These calculated values have been blurred a little, so none is exact

According to approximate HSE06, a nearest-neighbor C_O–H_i pair in monoclinic hafnia has a binding energy Eb ((C_O–H_i)′ from C_O′′ + H_i^•, positive means attraction) of 2.12 eV.
According to approximate HSE06, Au on Si's site next to interstitial C in diamond cubic Si (space group Fd-3m) (remark: Au_Si–C_i(+1) can rearrange into a lower defect; Au_Si–C_i can rearrange into a lower defect) has a trap level Et − Ev (+/0) of -0.33 eV.
According to approximate HSE06, a nearest-neighbor N_C–O_C pair in 3C-silicon carbide has a binding energy Eb (Fermi energy at mid-gap, positive means attraction) of -0.88 eV.
At the approximate HSE06 level, a nearest-neighbor V_Se–H_i pair in 2H-tungsten diselenide shows a binding energy Eb ((V_Se–H_i)^× from V_Se′ + H_i^•, positive means attraction) of 1.79 eV.
According to approximate HSE06, K migration by the interstitial mechanism in SiO2 (space group P3221) (α-quartz, charge +1) has a ΔEm ([0 0 1] direction) of 0.36 eV.
At the approximate HSE06 level, a nearest-neighbor Mg_Al–V_Al pair in theta-aluminum oxide (space group No. 12) (remark: Mg_Al–v_Al(+2) can rearrange into a lower defect; the host may rearrange around Mg_Al–v_Al(+2); Mg_Al–v_Al can rearrange into a lower defect; the host may rearrange around v_Al(+1)) shows a binding energy Eb ((Mg_Al–V_Al)^•• from Mg_Al^• + V_Al^•, positive means attraction) of 0.06 eV.
According to approximate HSE06, Si on Hf's site next to Ta on Hf's site in HfZrO4 (space group Pc) (an ordered alloy) (remark: some electrons of Si_Hf–Ta_Hf(-4) may be the host's own; Si_Hf–Ta_Hf(-4) may not be converged; some electrons of Si_Hf(-2) may be the host's own) has a binding energy Eb ((Si_Hf–Ta_Hf)′′′′ from Si_Hf′′ + Ta_Hf′′, positive means attraction) of -0.07 eV.
At the approximate HSE06 level, a nearest-neighbor Ga_Zr–Sc_Zr pair in monoclinic zirconium dioxide (space group No. 14) (remark: the host may rearrange around Ga_Zr–Sc_Zr(0)) shows a binding energy Eb ((Ga_Zr–Sc_Zr)^× from Ga_Zr^× + Sc_Zr^×, positive means attraction) of 1.63 eV.